ML-r2SCAN + spin-orbit coupling gives Ra3MoO6 (space group P21/c) a valence spin splitting coefficient α of 0.0000 eV Å.
ML-r²SCAN gives In4AsS8 (space group Cm, No. 8) a predicted band gap with spin-orbit coupling of 0.32 eV.
ML-r2SCAN+rVV10 and r2SCAN gives tin palladium selenide (SnPdSe3) (space group P21/c, No. 14) a hole polaron mass of 0.90 m_e.
ML-r²SCAN predicts that MoRuSn (space group P-62m) has a volume of 17.2 Å³/atom.